Estimates for ideal, clean interfaces

| Crystal | Functional | Remark | Result |
|---|---|---|---|
| P63/mmc RhTe(10-10) on R-3m Ba3V2O8(0001) | estimated r2SCAN+rVV10 | this method failed a lab check: work of separation | ideal work of separation (W_sep) 0.29 J m⁻² |
| P4/mmm BaNb4O6(001) on Cmcm CrB(010) | estimated r2SCAN+rVV10 | - | ideal work of separation (W_sep) 4.14 J m⁻² |
| film of Ga(100) on Bi3Se4(0001) | estimated r2SCAN+rVV10 | - | ideal work of separation (W_sep) 0.44 J m⁻² |
| film of InP(110) on LaCuOSe(102) | estimated r2SCAN+rVV10 | - | ideal work of separation (W_sep) 0.8 J m⁻² |
| film of YbIn(111) on TiSi2(001) [Cmcm] | estimated r2SCAN+rVV10 | - | ideal work of separation (W_sep) 1.99 J m⁻² |
| film of tetragonal MoO2(101) on Hf2S(0001) | estimated r2SCAN+rVV10 | - | ideal work of separation (W_sep) 4.34 J m⁻² |
| film of Mo5Si3(110) on Ni(111) | estimated r2SCAN+rVV10 | - | ideal work of separation (W_sep) 4.22 J m⁻² |
| film of TaSi2(10-10) on Ag2O(110) | estimated r2SCAN+rVV10 | this method failed a lab check: work of separation | ideal work of separation (W_sep) 3.39 J m⁻² |
| film of LuMg(111) on GeSe(100) | estimated r2SCAN+rVV10 | this method failed a lab check: work of separation | ideal work of separation (W_sep) 2.65 J m⁻² |
| Cmcm TiSi2(010) on P2/c ScNbO4(010) | estimated r2SCAN+rVV10 | this method failed a lab check: work of separation | ideal work of separation (W_sep) 2.13 J m⁻² |
| Cd(0001) on MgCO3(10−14) (calcite structure) | estimated r2SCAN+rVV10 | this method failed a lab check: a work of adhesion's change between two substrates | separation work 0.36 J m⁻² |
| film of cubic GeTe(110) on RbI(110) | estimated r2SCAN+rVV10 | - | ideal work of separation (W_sep) 0.25 J m⁻² |
| CuZn(110)/ZnTiO3(0001) interface | estimated r2SCAN+rVV10 | this method failed a lab check: a work of adhesion's change between two substrates | separation work 1.02 J m⁻² |
| Ce(001) on Mo-ended Mo3Si(001) (A15 structure) | estimated r2SCAN+rVV10 | this method has passed no lab check, and failed one on pairs that react | separation work 3.45 J m⁻² |
| film of Cr5B3(112) on CaPtO3(010) | estimated r2SCAN+rVV10 | this method failed a lab check: work of separation | ideal work of separation (W_sep) 4.99 J m⁻² |
| film of Ti2GaC(10-10) on CdTe(110) | estimated r2SCAN+rVV10 | this method failed a lab check: work of separation | ideal work of separation (W_sep) 0.82 J m⁻² |
| Im-3m Cs(111) on F-43m SiC(110) | estimated r2SCAN+rVV10 | this method failed a lab check: work of separation | ideal work of separation (W_sep) 0.86 J m⁻² |
| Fd-3m Ca2Ta2O7(100) on Pna21 CdP2(100) | estimated r2SCAN+rVV10 | - | ideal work of separation (W_sep) 0.83 J m⁻² |
| film of Cu2SnTe3(121) on Bi2Te2Se(0001) | estimated r2SCAN+rVV10 | this method failed a lab check: work of separation | ideal work of separation (W_sep) 0.26 J m⁻² |
| film of LiF(100) on Cu2ZnGeTe4(001) | estimated r2SCAN+rVV10 | - | ideal work of separation (W_sep) 0.25 J m⁻² |
| film of YB4(001) on ZrN(100) | estimated r2SCAN+rVV10 | - | ideal work of separation (W_sep) 2.51 J m⁻² |
| film of Ag3PS4(100) on Ag2BaGeS4(001) | estimated r2SCAN+rVV10 | - | ideal work of separation (W_sep) 0.66 J m⁻² |
| film of MoP(10-10) on Y2SiO5(10-1) | estimated r2SCAN+rVV10 | this method failed a lab check: work of separation | ideal work of separation (W_sep) 0.94 J m⁻² |
| film of MnBi(10-10) on MoN(10-10) | estimated r2SCAN+rVV10 | - | ideal work of separation (W_sep) 1.45 J m⁻² |
| film of Nb2GaC(0001) on CaTi2O4(021) | estimated r2SCAN+rVV10 | - | ideal work of separation (W_sep) 3.4 J m⁻² |
| film of cubic PbTiO3(100) on CaZn2P2(10-11) | estimated r2SCAN+rVV10 | - | ideal work of separation (W_sep) 1.21 J m⁻² |
| Pm-3m AuZn(110) on P42/mnm SnO2(110) | estimated r2SCAN+rVV10 | this method failed a lab check: work of separation | ideal work of separation (W_sep) 1.5 J m⁻² |
| film of ScAl3(100) on Ti3AlC2(0001) | estimated r2SCAN+rVV10 | - | ideal work of separation (W_sep) 3.83 J m⁻² |
| film of Ca2Si(001) on La2Pd2O5(111) | estimated r2SCAN+rVV10 | - | ideal work of separation (W_sep) 2.64 J m⁻² |
| film of V3B4(110) on Bi2Te3(0001) | estimated r2SCAN+rVV10 | this method failed a lab check: work of separation | ideal work of separation (W_sep) 1.15 J m⁻² |
| R-3m PtCoO2(01-12) on Pnma Pt2Ge3(100) | estimated r2SCAN+rVV10 | - | ideal work of separation (W_sep) 2.21 J m⁻² |
| film of CoSi(110) on Mg(0001) | estimated r2SCAN+rVV10 | - | ideal work of separation (W_sep) 1.91 J m⁻² |